Neural-network predictions for possibly hypothetical materials.

ML-r2SCAN with hybrid band edges run on amorphous Al0.8Zr0.2O1.6 on Ge (remark: a learned potential made the glass; this method failed a lab check) finished: conduction band offset (insulator minus the semiconductor) = 2.8 eV
ML-r2SCAN+rVV10 with HSE06 band edges run on platinum(001) deposited on lithium gallate (100) finished: electron Schottky barrier = 2.2 eV
ML-r2SCAN+rVV10 run on bismuth ferrite (11-20) [R3c] on a tellurium dioxide (101) [P4_12_12] substrate (remark: this method failed a lab check) finished: interface separation energy = 1.1 J/m²
ML-HSE06 run on Sr2ZnCu4Ge2O11 in P-1 finished: high-frequency dielectric constant = 3.6
ML-r2SCAN run on Ca2RbGeF8 in P2/m finished: me* = 3 m_0
ML-r2SCAN+rVV10 run on TlCu4Au3O12 in P21/c, (010) surface, from the bulk band edges finished: VBM depth below vacuum = 6.7 eV
ML-PBEsol + spin-orbit coupling run on Pr4Mn15Ag3As9 in R-3m finished: room-temperature resistivity = 172 μΩ-cm
ML-r2SCAN run on amorphous Ta39Al36Mo13Hf12 oxide (remark: a learned potential made the glass) finished: static dielectric constant = 14
ML-r2SCAN+U run on TaCrSr2O6 in I4/mmm finished: incompressibility = 179 GPa
ML-r2SCAN run on a-Te0.41Si0.35Ge0.24 (remark: a learned potential made the glass) finished: static dielectric constant = 17
ML-G0W0@HSE06 with spin-orbit coupling run on MoLa2O5 in Pnma finished: predicted energy band gap = 2.2 eV
ML-r2SCAN run on Cu3Co6Ga2 in Im-3m finished: intraband plasma energy at the r2SCAN level = 5.1 eV
ML-r2SCAN with HSE06 band edges run on Pd2Ge–zinc oxide (000-1) interface (remark: this method failed a lab check) finished: electron Schottky barrier = 0.6 eV
ML-r2SCAN+rVV10 run on La3Sb2Se in Immm, (103) surface finished: electron work function = 3.1 eV
ML-HSE06 run on BeMgSrSb2 in Pnma, Sb self-interstitial (remark: further charges may be stable) finished: (0/+) defect level above the top of the valence band = 0.2 eV
ML-r2SCAN+rVV10 run on Sb9TeSe2S13 in C2/c (remark: without LO-TO splitting) finished: highest optical phonon frequency at Γ = 340 cm-1
ML-r2SCAN run on NbLi3O3 in P3 finished: predicted energy band gap = 1.2 eV
an ML model of a learned potential run on a-Si0.68La0.27Ti0.05O1.86 finished: volumetric mass density = 3.4 g/cc
ML-r2SCAN run on CaPdO2Al4 in P4/mmm finished: G-modulus = 59 GPa
ML-r2SCAN run on Sc5Al3O12 in Ia-3d finished: hole eff. mass = 3 m_0
ML-r2SCAN run on amorphous La59Sb41 oxynitride with 27% N (remark: a learned potential made the glass) finished: E_form = -2.3 eV atom⁻¹
ML-r2SCAN+U and HSE06 run on AgMgNi2F8 in C2/m finished: static dielectric constant = 6.0
an ML model of a dielectric-dependent hybrid + spin-orbit coupling run on β-Al1.5In0.5O3/β-Al0.5In0.25Ga1.25O3 heterojunction grown on β-Ga2O3(010) (remark: this method failed a lab check) finished: ΔEc (second layer relative to the first layer) = -0.6 eV
ML-r2SCAN, quasi-harmonic to first order run on Y3Si6N11 in P4bm finished: αV/3 at 300 K (r2SCAN) = 3 ppm/K